Formula, Symmetry, Theory, Remark, ω_max(Γ) [1/cm]
Ba6Sr5Mo3Pd2O24, "C2, no. 5", ML-DFT (r2SCAN), without LO-TO splitting, 821
CoMnRh2O6, "R3, no. 146", ML-r²SCAN+U, without LO-TO splitting, 625
Hf(SI4)2·4H2O, "Fddd, no. 70", ML-r²SCAN+rVV10, without LO-TO splitting, 3235
BiVTeO6, "P2_12_12, no. 18", ML-DFT (r2SCAN), without LO-TO splitting, 906
Ag3GaSiO5, "P-4, no. 81", ML-PBEsol+U, without LO-TO splitting, 923
aluminogermanate sodalite Na4Al3Ge3O12Br, -, ML-DFT (r2SCAN), without LO-TO splitting, 942
Fe3Al2Si3, P-1, ML-DFT (r2SCAN), without LO-TO splitting, 533
CeThNb3Fe3O16, "I4_1md, no. 109", ML-DFT (r2SCAN), without LO-TO splitting, 806
Mg7P7Ru4Rh17, "C2/m, no. 12", ML-DFT (r2SCAN), without LO-TO splitting, 423
ordered Ru3Sn0.5Ge0.5, "P4/mmm, no. 123", ML-DFT (r2SCAN), without LO-TO splitting, 243
AlGa3N4, Pbcm, ML-r²SCANh, without LO-TO splitting, 772
Cs4NaAgAu2Br12, I4/mmm, ML-r²SCAN+rVV10, without LO-TO splitting, 246
Li2PtAu, F-43m, ML-DFT (r2SCAN), without LO-TO splitting, 380
BaAs2O6, "P6_3/mcm, no. 193", ML-r²SCANh, without LO-TO splitting, 767
CsRbMoSe4, "P2_1/m, no. 11", ML-r²SCAN+U+rVV10, without LO-TO splitting, 352
PtV5F24, "P-1, no. 2", ML-DFT (r2SCAN), without LO-TO splitting, 773